Estimates for ideal, clean interfaces

YCu5(11-21) [P6/mmm] on a RbPrSe2(10-14) [R-3m] substrate by ML-r²SCAN+rVV10 (remark: this method failed a lab check: work of separation) => work of separation 1.12 J/m²
NbTe4(100) [P4/mcc] on a BaMg2Sb2(10-11) [P-3m1] substrate by ML-r²SCAN+rVV10 (remark: this method failed a lab check: work of separation) => work of separation 0.45 J/m²
Fd-3m HfW2(110) on C2/c BiVO4(010) by ML-r²SCAN+rVV10 (remark: this method failed a lab check: work of separation) => work of separation 2.61 J/m²
TiW(110) [Fd-3m] [bcc (110)] on a CuAl(11-2) [C2/m] substrate by ML-r²SCAN+rVV10 => work of separation 3.89 J/m²
LaCu2(10-10) [P6/mmm] on an YB2(10-10) [P6/mmm] substrate by ML-r²SCAN+rVV10 => work of separation 3.94 J/m²
Ni3B(010) [Pnma] on a LaPd3(111) [Pm-3m] substrate by ML-r²SCAN+rVV10 => work of separation 3.43 J/m²
V6Si5(110) [Ibam] on a CuBS2(103) [I-42d] substrate by ML-r²SCAN+rVV10 (remark: this method failed a lab check: work of separation) => work of separation 2.3 J/m²
Hf2Ge(112) [I4/mcm] on a Ta(110) [Im-3m] substrate by ML-r²SCAN+rVV10 => work of separation 3.93 J/m²